Estimated by a model fitted to DFT

crystal	space group	case	method	remark	result
monoclinic HfO2	P21/c	vacancy of Hf next to interstitial Cu	ML-estimated hybrid DFT (HSE06)	shallow levels aren't counted	trap level Et − Ev (2+/+) 0.94 eV
anatase TiO2	-	missing oxygen atom paired with a substitutional strontium impurity at the titanium site	ML-predicted hybrid DFT (HSE06)	shallow levels aren't counted	trap level Et − Ev (2+/0) 1.21 eV
beta-Ga2O3	-	substitutional tin impurity at the gallium site paired with a substitutional nitrogen impurity at the oxygen site	ML-predicted hybrid DFT (HSE06)	shallow levels aren't counted	trap level Et − Ev (5+/2+) 0.55 eV
alpha-quartz GeO2	-	vanadium in an interstitial position paired with a substitutional scandium impurity at the germanium site	ML-predicted hybrid DFT (HSE06)	shallow levels aren't counted	trap level Et − Ev (+/0) 3.96 eV
2H-AlN	-	potassium in an interstitial position paired with a substitutional tungsten impurity at the aluminum site	ML-predicted hybrid DFT (HSE06)	shallow levels aren't counted	trap level Et − Ev (-/2-) 5.54 eV
h-BN	P63/mmc, No. 194	substitutional selenium impurity at the nitrogen site paired with antisite nitrogen on the boron sublattice	surrogate hybrid DFT (HSE06)	shallow levels aren't counted	trap level Et − Ev (+/0) 2.96 eV
C-type Sc2O3	-	chromium in an interstitial position paired with a substitutional germanium impurity at the scandium site	estimated hybrid DFT (HSE06)	shallow levels aren't counted	trap level Et − Ev (2+/+) 3.43 eV
bixbyite In2O3	Ia-3	Ag on In's site next to N on O's site	ML-predicted hybrid DFT (HSE06)	shallow levels aren't counted	trap level Et − Ev (2+/+) 1.24 eV
diamond cubic Si	-	substitutional palladium impurity paired with a substitutional phosphorus impurity	estimated hybrid DFT (HSE06)	shallow levels aren't counted	trap level Et − Ev (+/0) 0.55 eV
diamond (C)	-	fluorine in an interstitial position paired with a vacancy	ML-estimated hybrid DFT (HSE06)	shallow levels aren't counted	trap level Et − Ev (+/0) 0.82 eV
2H-MoS2	P63/mmc, No. 194	missing molybdenum atom paired with a substitutional zinc impurity at the molybdenum site	ML-estimated hybrid DFT (HSE06)	shallow levels aren't counted	trap level Et − Ev (-/2-) 0.72 eV
α-Al2O3	-	substitutional nitrogen impurity at the oxygen site paired with a substitutional lithium impurity at the aluminum site	ML-predicted hybrid DFT (HSE06)	shallow levels aren't counted	trap level Et − Ev (4+/3+) 0.79 eV
low quartz (SiO2)	-	lithium in an interstitial position paired with iron in an interstitial position	surrogate hybrid DFT (HSE06)	shallow levels aren't counted	trap level Et − Ev (2+/+) 3.08 eV
zincblende GaAs	F-43m, No. 216	nitrogen in an interstitial position paired with a substitutional zirconium impurity at the gallium site	ML-predicted hybrid DFT (HSE06)	shallow levels aren't counted	trap level Et − Ev (+/0) 0.21 eV
4H-SiC	-	nickel in an interstitial position paired with a substitutional sulfur impurity at the carbon site	ML-predicted hybrid DFT (HSE06)	shallow levels aren't counted	trap level Et − Ev (0/-) 3.09 eV
zinc-blende SiGe	F-43m	Ga on Ge's site next to interstitial N, an ordered alloy	ML-estimated hybrid DFT (HSE06)	shallow levels aren't counted	trap level Et − Ev (0/-) 0.72 eV